Calculated results with some random noise added

{"formula": "beta-Ga2O3", "sg": "C2/m", "case": "vacant O site next to the Ge-on-Ga substitution", "xc": "approximate HSE06", "binding energy (positive if they attract) (Fermi level at the conduction band's bottom) [eV]": 0.43}
{"formula": "monoclinic HfO2", "case": "complex of a single In atom replacing Hf and interstitial H at nearest-neighbour separation", "xc": "approximate HSE06", "binding energy (positive if they attract) (between neutral defects) [eV]": 5.29}